# Surrogate-model predictions for known or invented materials (not calculations)

1. Ti9SiGe2O24 in R-3m: ML-HSE06 hybrid DFT high-frequency dielectric constant 5.17
2. Ba2YGaS5 in P-1: ML-HSE06 hybrid DFT high-frequency dielectric constant 4.83
3. Mn3Mo3Pt3C4 in P-3m1: ML-r2SCAN meta-GGA modulus of rigidity 109 GPa
4. LaCu2/InGaP2(110) interface: ML-r2SCAN meta-GGA interfacial energy σ -1.38 J/m2
5. Na2AlBO4 in P63/mmc, at 300 K: ML-r2SCAN meta-GGA lattice thermal conductivity κl in the absence of isotopic disorder 6.0 W/m·K
6. Zn2V2O7 in P-1, (010) slab, from the bulk band edges: ML-HSE06 hybrid DFT ionisation energy 8.36 eV
7. ZrCrP in P4/nmm, (101) surface: ML-r2SCAN meta-GGA surface energy per unit area 2.01 J/m2
8. MnNi in Pnma: ML-GGA-PBEsol resistivity ρ at 300 K 17.2 micro-ohm cm